# Predictions of a model fitted to DFT for possibly hypothetical materials

compound, symmetry, system, functional, remark, result
(130)-oriented orthorhombic Ag1 Ba1 La1 Se3 surface, Cmcm, -, ML-r²SCAN+rVV10, -, ionisation energy 4.45 eV
cubic C3 Sc1 Zr4, Pm-3m, -, ML-r²SCAN, -, resistivity ρ at 300 K 43.1 μΩ-cm
Sr7Mg3Mn14P16, Cc, -, ML-r²SCAN, -, hole effective mass 3.3 m₀
"SiLaOxNy glass (Si:La = 85:15, O:N = 59:41)", -, -, ML-r²SCAN+rVV10, a learned potential made the glass, density ρ 3.39 g/cm^3
monoclinic Ge1 Rb1 Sc1 Se3, P2₁/m, -, ML-r²SCAN+rVV10, -, hole effective mass 0.96 m₀
Sb₀.₃₇Te₀.₂₅Se₀.₂₄S₀.₁₄ glass, -, -, ML-r²SCAN+rVV10, a learned potential made the glass, density ρ 5.26 g/cm^3
triclinic Pd1 Rb6 S8 Si2, P-1, -, ML-rev-vdW-DF2, -, formation energy per atom -1.13 eV per atom
hexagonal gadolinium indate (10-10)/tetragonal Ba₂HfS₄(110), -, -, ML-r²SCAN+rVV10 with HSE06 band edges, 4f levels left out, hole barrier from GdInO₃ into Ba₂HfS₄ -1.49 eV
tetragonal K2 N4 P1 Ta1, I-4, -, ML-r²SCAN, -, hole effective mass 1.56 m₀
orthorhombic B2 Fr2 Li2 O5, Cmcm, -, ML-r²SCAN, -, me* 0.45 m₀
Ga₀.₁₆Ge₀.₃₃As₀.₀₈Se₀.₄₃ glass, -, -, an ML model of a learned potential, -, density ρ 4.75 g/cm^3
Cd3Ni36FeO40, P-1, -, ML-HSE, -, estimated band-gap energy 2.51 eV
Sc2MnCuGe3, Cmmm, -, ML-r²SCAN, -, B0 99 GPa
"film of ZrMo₂ on silicon(001), with segregated Pt", -, -, ML-r²SCAN with HSE06 band edges, this method failed a lab check, n-type Schottky barrier 0.42 eV
tetragonal Bi2 Mg1 O4, P4/ncc, "oxygen-site vacancy (V(O)), at the allowed chemical potentials that minimize its formation energy", ML-r²SCAN with HSE06 band edges, further charges may be stable, ΔHf (EF = E_VBM + Eg/2) 0.63 eV
Pd(001) on V2C(111) (ζ-Fe2N structure), -, -, ML-r²SCAN+rVV10, this method failed a lab check, separation work 4.25 J/m²
(101)-oriented distorted infinite-layer CaFeO₂ surface, -, from the bulk band edges, ML-r²SCAN+U, -, ionisation energy 4.61 eV
trigonal K1 Li4 O5 Ta1, P3m1, -, ML-r²SCAN, -, hole effective mass 2.85 m₀
Ge₀.₂₅Sb₀.₂₄Se₀.₅₁ glass, -, -, ML-r²SCAN+rVV10, a learned potential made the glass, density ρ 5.01 g/cm^3
lead(111)/zinc metatitanate (0001) interface, -, -, ML-r²SCAN+rVV10 with HSE06 band edges, -, n-type Schottky barrier 1.83 eV
tetragonal Li8 S1 Se1 Te2, I4/mmm, -, ML-r²SCAN, -, estimated band-gap energy 3.01 eV
monolayer ZrSe2 on Au(100), -, -, ML-r²SCAN+rVV10 with HSE06 band edges, this method failed a lab check, n-type Schottky barrier 0.29 eV
rhombohedral strontium cyanamide (01-12)/monoclinic strontium metasilicate (11-1), -, -, ML-r²SCAN+rVV10 with HSE06 band edges, -, hole barrier from SrCN₂ into SrSiO₃ 2.33 eV
"R-3m Sb(0001) on I-43d Bi4Ge3O12(110), fit 2", -, -, ML-r²SCAN+rVV10 with HSE06 band edges, this method failed a lab check, n-type Schottky barrier 1.57 eV
B1 AlN, -, substitutional selenium impurity at the nitrogen site (Se(N)), ML-r²SCAN with HSE06 band edges, further charges may be stable, (-/0) defect level above the top of the valence band 5.58 eV
cubic Cd1 Cs6 Pb8, Pa-3, -, ML-r²SCAN+rVV10, -, me* 0.80 m₀
β-Al0.75Ga1.25O3/β-AlIn0.5Ga0.5O3 on β-In0.25Ga1.75O3(001), -, -, an ML model of a dielectric-dependent hybrid with spin–orbit coupling, this method failed a lab check, electron barrier from β-Al₀.₇₅Ga₁.₂₅O₃ into β-AlIn₀.₅Ga₀.₅O₃ -0.36 eV
"β-(InₓGa₁₋ₓ)₂O₃ (x = 0.125)/β-(AlₓGa₁₋ₓ)₂O₃ (x = 0.75) interface, strained to β-AlIn₀.₂₅Ga₀.₇₅O₃ (001)", -, -, an ML model of a dielectric-dependent hybrid with spin–orbit coupling, this method failed a lab check, electron barrier from β-In₀.₂₅Ga₁.₇₅O₃ into β-Al₁.₅Ga₀.₅O₃ 1.48 eV
Ge₀.₁₉Si₀.₀₈As₀.₀₅Te₀.₅₉Se₀.₀₉ glass, -, -, ML-r²SCAN+D3, a learned potential made the glass, estimated Eg (without band tails) 1.07 eV
tetragonal Ba1 In2 Se4, I422, -, ML-r²SCAN+rVV10, -, hole effective mass 1.00 m₀
amorphous Al49B42Si9 oxide, -, -, ML-r²SCAN+rVV10, a learned potential made the glass, energy of formation -2.88 eV per atom
"β-(AlₓGa₁₋ₓ)₂O₃ (x = 0.25)/β-(AlₓGa₁₋ₓ)₂O₃ (x = 0.625) interface, strained to β-In₂O₃ (010)", -, -, an ML model of a dielectric-dependent hybrid with spin–orbit coupling, this method failed a lab check, electron barrier from β-Al₀.₅Ga₁.₅O₃ into β-Al₁.₂₅Ga₀.₇₅O₃ 0.71 eV